Properties predicted by machine learning for real and hypothetical materials.

We ran ML-r2SCAN + SOC on triclinic Cs3KIn4Te2S6 (space group P-1) and found that its conduction-electron spin splitting is 0 meV.
We ran ML-r²SCAN on trigonal BaSrAg2P2 (space group P-3m1) and found that its width of the widest forbidden frequency range between phonon bands is 21 cm^-1.
We ran ML-r²SCAN on hexagonal Ti6IrN2 (space group P-62m) and found that its (ρλ)_max (worst transport axis) is 25 ×10⁻¹⁶ Ω m².
When tetragonal SrNiSn5 (space group P4/mmm) is calculated with ML-r²SCAN, the bulk modulus of elasticity is 56 GPa.
We ran ML-r²SCAN on tetragonal YNiAgMn (space group P4/mmm) and found that its reflectivity at 650 nm is 55 %.
When Mn_La in monoclinic Ba2LaAg5S6 (space group C2/m) (defect formation energy minimized over growth conditions) is calculated with ML-r2SCAN with HSE06 band edges (remark: further charges may be stable), the formation energy (charge +1, Fermi level at VBM) is 0.8 eV.
When Mn3PbO8 (space group P2) is calculated with ML-HSE, the estimated smallest direct gap is 2.2 eV.
When monoclinic Sr4Sn2Pt4Rh2Au3 (space group Pm) is calculated with ML-r²SCAN, the bulk/shear modulus ratio is 2.9.
When orthorhombic CdTeO3 (space group Pnma) is calculated with ML-r2SCAN shifted to the HSE06 gap + SOC, the Abbe's number is 23.
We ran ML-r2SCAN+rVV10 on tetragonal La2Zn2O (space group P4/mbm) and found that its formation energy E_f calculated with spin–orbit coupling (SOC) is -1.4 eV atom⁻¹.
We ran ML-r²SCAN on tetragonal ScPd4Hf3 (space group I4/mmm) and found that its √⟨v_F²⟩ is 4.8 ×10⁵ m/s.
We ran ML-r²SCAN on rhombohedral RuNb3(PaO4)6 (space group R3) and found that its μ_0M_s is 0.02 T.